Values estimated by a neural network.

crystal & space group & system & functional & remark & result \\
\hline
Zr$_3$Ni$_2$Si$_4$ & C2/m & - & ML-r²SCAN & - & DOS at the Fermi level 0.343 per eV per atom \\
LuHf$_2$Pt$_3$SnGeBi & C222$_1$ & - & ML-r²SCAN & - & maximum longitudinal piezoelectric strain coefficient 0.9 pC/N \\
Ca$_5$Sn$_2$P$_6$ & P-4m2 & - & ML-r2SCAN+rVV10 and r2SCAN & - & m*$_{pol}$ (electron) 0.283 m_e \\
Ag$_2$SnCl$_6$ & R-3 & - & ML-r2SCAN and r2SCAN+rVV10 & - & refractive index (RI) 1.89 \\
RbPd2I5 & I4/mcm & - & ML-r2SCAN+rVV10 shifted to the HSE06 gap & - & static refractive index n(0) 2.51 \\
Tl$_3$ZnCd$_2$F$_9$ & P-3m1 & - & ML-r2SCAN shifted to the HSE06 gap & - & Δn (long-wavelength limit) 0.0014 \\
Pm-3m SmRh(110) on P312 SrGeTeO6(0001) & - & - & ML-r2SCAN+rVV10 & - & interface dipole barrier 2.27 eV \\
Ta12Nb5Mo18W5 & Pmmm & - & ML-r²SCAN & - & ε″ (interband, 5 eV) 20.5 \\
C$_{24}$H$_{28}$Al$_2$ & P-1 & - & ML-r2SCAN+rVV10 & - & total magnetic moment per atom 0.000 Bohr magnetons per atom \\
cubic ScPt$_3$ (100) on top of cubic PtSn$_2$ (111) & - & - & ML-r2SCAN+rVV10 & - & contact potential difference Φ(ScPt$_3$) − Φ(PtSn$_2$) 0.83 eV \\
CaLaAg & I4mm & - & ML-r²SCAN & - & electronic density of states N(E$_F$) with SO coupling 0.95 per eV per atom \\
SrPdGe$_2$ & Im-3m & - & ML-r²SCAN & - & minimum principal-axis bare plasma energy ħω_p,min 3.27 eV \\
CdGa$_4$Sb$_4$Se & R3m & Pd incorporated on the Ga sublattice & ML-DD-RSH-CAM & further charges may be stable & donor ionization energy (+/0) 0.78 eV \\
La$_3$MnP$_5$ & P6$_3$/mcm & - & ML-r²SCAN & - & imaginary part of the dielectric constant at a wavelength of 633 nm 13.8 \\
Cs$_2$Sr$_2$BiAs & P4mm & - & ML-r2SCAN with spin–orbit coupling & - & SOC-induced conduction-band spin splitting 0.0 meV \\
Ca$_{33}$Mn$_2$Fe$_2$GeO$_{38}$ & Cm & - & ML-r²SCAN & - & FM stabilisation energy against the most favourable competing order -5 meV per magnetic atom \\
orthorhombic CaCl$_2$ (100)/tetragonal SrO$_2$ (001) heterostructure, fit 2 & - & - & ML-r2SCAN+rVV10 with HSE06 band edges & - & CBM of CaCl$_2$ relative to SrO$_2$ 0.15 eV \\
YIr2GaSi & P4/nmm & - & ML-r²SCAN & - & −ε′/ε″ (633 nm) 0.04 \\
LiPCl6 & R-3 & - & ML-HSE & - & linear birefringence 0.015 \\
Ag12SbH3Pd6Au18 & Pmn21 & - & ML-r²SCAN & - & unscreened Drude plasma frequency ħω_p 5.49 eV \\
Ba$_3$SbN & P6$_3$/mmc & - & ML-r2SCAN with spin–orbit coupling & - & r²SCAN energy gap with spin-orbit interaction 1.05 eV \\
Au$_2$HgGeS$_4$(010) slab & Pmn2$_1$ & from the bulk band edges & ML-r²SCAN & - & CBM depth below vacuum 4.94 eV \\
Au$_2$O(SeO$_3$)$_2$ & Pba2 & - & ML-DD-r2SCANH with spin-orbit coupling & - & E$_g$^dir − E$_g$ (DD-r2SCANH) 0.068 eV \\
Cu$_3$OsSb$_8$ & R-3 & - & ML-r²SCAN & - & ΔH$_f$ (incl. SOC) 0.05 eV/atom \\